ML estimates for known or invented materials (not first-principles results):

[ML-r²SCAN] IrSn2 on ZnTe(001): interface energy = 0.9 J/m²
[ML-HSE06 with spin–orbit coupling] In0.1875Al0.8125As0.25Sb0.75/In0.5625Al0.4375As on AlAs0.25Sb0.75(001) (remark: this method failed a lab check): valence band lineup (first layer measured from the second layer) = 0.4 eV